Surrogate-model predictions

PaAs<sub>2</sub>(001) deposited on Cr<sub>5</sub>B<sub>3</sub>(112) by ML-estimated r2SCAN+rVV10 → work of separation 3.1 J/m²
Pd<sub>2</sub>Si(10−11) (Fe2P structure)/La(001) interface by ML-estimated r2SCAN+rVV10 (remark: this method has passed no lab check, and failed one on pairs that react) → work of separation 3 J/m²
NbRu(101) deposited on Ag<sub>2</sub>GeO<sub>3</sub>(001) by ML-estimated r2SCAN+rVV10 (remark: this method failed a lab check: work of separation) → work of separation 3.2 J/m²
Pd<sub>20</sub>Te<sub>7</sub>(01-12) deposited on LaRh(001) by ML-estimated r2SCAN+rVV10 → work of separation 2.7 J/m²
FeNi(001) deposited on Cr<sub>3</sub>C<sub>2</sub>(101) by ML-estimated r2SCAN+rVV10 → work of separation 5 J/m²
TiSb<sub>2</sub>(101) deposited on NbC(100) by ML-estimated r2SCAN+rVV10 → work of separation 1.3 J/m²
Al3Sc(111) on Al-ended AlB2(0001) (aluminium diboride structure) by ML-estimated r2SCAN+rVV10 (remark: this method has passed no lab check, and failed one on pairs that react) → work of separation 2.2 J/m²
Si(111) deposited on AgI(100) by ML-estimated r2SCAN+rVV10 → work of separation 1.3 J/m²